ML-HSE06 on a learned potential's paths gives migration of the Hf vacancy in rhombohedral CaY2HfSe6 in R-3m, no. 166 (ion charge: 2, path: the easiest) a migration barrier of 1.62 eV.

ML-HSE06 on a learned potential's paths gives Zn migration by the vacancy mechanism in ZnSnP2 in I-42d (charge: 2, path: the easiest) a migration barrier of 1.79 eV.